Estimates from a network trained on simulations:

Y2MgCu3Ge4 (Amm2, No. 38) by ML-r2SCAN meta-GGA => plasma frequency 3.77 eV
IrPd3Ge2 (Ibam, No. 72) by ML-r2SCAN meta-GGA => plasma frequency 3.67 eV
MgTa4Nb4Pd2Au6 (Cmce, No. 64) by ML-r2SCAN meta-GGA => plasma frequency 3.75 eV
ZrMoGe (Amm2, No. 38) by ML-r2SCAN, from the Fermi surface => mean plasma frequency 2.45 eV
Cu2AsPSeS (P4/nmm) by ML-r2SCAN, from the Fermi surface => mean plasma frequency 2.19 eV
Be3Al4Ge2 (P-62m, No. 189) by ML-r2SCAN meta-GGA => plasma frequency 6.99 eV
Y3Mg5ScIn3CuAg5 (Pbcm, No. 57) by ML-r2SCAN meta-GGA => plasma frequency 3.35 eV
Ag4RhGe (F-43m, No. 216) by ML-r2SCAN meta-GGA => plasma frequency 4.79 eV
Sc3Ta6Se10S5 (I422, No. 97) by ML-r2SCAN+rVV10 => plasma frequency 1.53 eV
W2AlSi (P2_1/m, No. 11) by ML-r2SCAN meta-GGA => plasma frequency 4.15 eV
Ba2Cu3Al (Fmmm, No. 69) by ML-r2SCAN meta-GGA => plasma frequency 3.42 eV
Ni7AsP2 (I4/mmm, No. 139) by ML-r2SCAN meta-GGA => plasma frequency 4.17 eV
SnFeCa2 (P4/mmm, No. 123) by ML-r2SCAN, from the Fermi surface => mean plasma frequency 3.03 eV
Sc4In2N (I4/mmm) by ML-r2SCAN meta-GGA => plasma frequency 2.03 eV
TiZn10Fe10Pd (P-62m, No. 189) by ML-r2SCAN meta-GGA => plasma frequency 3.76 eV
Fe2CoNi8 (C2/m, No. 12) by ML-r2SCAN meta-GGA => plasma frequency 5.75 eV